crystal; symmetry; system; method; remark; result
BLa2N3; Pmmn; boron vacancy hopping, ion charge: 2, path: the easiest; ML-HSE06 on a learned potential's paths; -; activation energy for migration 2.02 eV
AlMg6Si; Amm2; -; ML-r²SCAN; -; predicted VBM–CBM gap 0.00 eV
MoIr3 on AlN(10-10); -; -; ML-r²SCAN; -; γ_int 2.90 J/m²
GeHfRh; Pnma; neutral rhodium monovacancy, Rh-rich conditions; ML-r²SCAN; -; energy of formation 2.36 eV
film of cubic Ta(100) on rhombohedral LiPb(10-11); -; -; ML-r²SCAN+rVV10; this method failed a lab check; work per unit area to separate the interface into two free surfaces 2.22 J/m²
amorphous Bi94Ti6 oxynitride with 27% N; -; -; ML-r²SCAN with HSE06's shift; "a learned potential made the glass; this method failed a lab check"; predicted E_Tauc 2.39 eV
Be6Ga3Li3Se8Te4; P32; -; ML-r²SCAN+rVV10; without LO-TO splitting; highest-frequency Γ mode without LO–TO splitting 566 cm-1
non-crystalline AlSiON (20 at.% Al, 17.8 at.% Si, 55.3 at.% O and 6.8 at.% N); -; -; an ML model of a learned potential; -; ρ_mass 2.64 g/cc